# Estimates from a network trained on simulations for real and hypothetical materials

ML-r2SCAN shifted to the HSE06 gap gives MgF2 in P-6m2, #187 a η_max of an ideal 0.5 μm thick solar cell (direct transitions only) of 0 %.
ML-r2SCAN+rVV10 gives Sc3Al4Si3B8 in Cmmm a cohesion energy of 5.6 eV per atom.
ML-r2SCAN+U predicts that SrCaTaCoO6 in P21/c, #14 has a ZPVE of 64 meV atom⁻¹.
ML-r2SCAN predicts that RhPS in P213, #198 has a maximum longitudinal piezoelectric voltage coefficient of 6 mV m/N.
ML-r2SCAN predicts that Y3SbS3 in Pnma, #62 has a predicted volumetric deformation potential of the energy gap of 3.0 eV.
ML-r2SCAN shifted to the HSE06 gap + spin-orbit coupling predicts that AgBi2AuTe4 in Pmn21, #31 has a birefringence at 589 nm of 0.7.
ML-r2SCAN+rVV10 shifted to the HSE06 gap predicts that Cs2KTlS3 in C2/m, #12 has a η_max of an ideal 0.5 μm thick solar cell (direct transitions only) of 5 %.
ML-r2SCAN predicts that AgZn2InS4 in I-42m, #121 has a maximum longitudinal piezoelectric voltage coefficient of 46 mV m/N.
ML-r2SCAN+rVV10 predicts that Hf3Sn2S8 in C2/m (at 300 K) has a heat-capacity-weighted mean anharmonic linewidth relative to frequency (%) of 4.1.
ML-r2SCAN predicts that Y3MgCu in C2/m, #12 has an electronic density of states at the Fermi level N(EF) of 0.8 per eV per atom.
ML-r2SCAN+rVV10 gives C3H6NNaO4 in P21/c, #14 a predicted direct gap Eg^dir of 3.6 eV.
ML-r2SCAN and HSE06 predicts that Ca2AgNiF8 in P-1 has a sum of IR intensities of 2903 km/mol.
ML-r2SCAN+rVV10 shifted to the HSE06 gap predicts that Mg2MnTe3 in Cc, #9 has a direct absorption coefficient at 589 nm of 0 per μm.
ML-r2SCAN gives HfAl3GeRhW3 in Pnma, #62 a ρ_calc of 12 g/cc.
ML-r2SCAN gives Fe2Co2Ir in P42/mnm, #136 a maximum magnetic moment on an individual atom of 3.0 Bohr magnetons.
ML-r2SCAN predicts that SrAg2Au in I4/mmm, #139 has an electronic DOS at the Fermi energy of 0.30 per eV per atom.